CeSrCSe [R3m], v(Se), under the most favorable growth conditions for the defect | ML-r2SCAN+rVV10 with HSE06 band edges (remark: further charges may be stable) | defect formation energy with EF halfway between the VBM and CBM: -0.09 eV
Sr₂BaAs₂ [P3̄m1], Co(Sr), under the most favorable growth conditions for the defect | ML-r2SCAN+rVV10 with HSE06 band edges (remark: further charges may be stable) | defect formation energy with EF halfway between the VBM and CBM: 2.18 eV
C₁₈H₁₇F₃N₂ [P1̄], v(N), under the most favorable growth conditions for the defect | ML-r2SCAN with HSE06 band edges (remark: further charges may be stable) | defect formation energy with EF halfway between the VBM and CBM: 1.58 eV
Be₃Ge₂SiAs₆ [Pna2₁], Hᵢ | an ML model of the study of a defect (r2SCAN+rVV10, against HSE06's band edges) (remark: further charges may be stable) | ΔEf of the defect at midgap under optimal growth conditions for its formation: 1.99 eV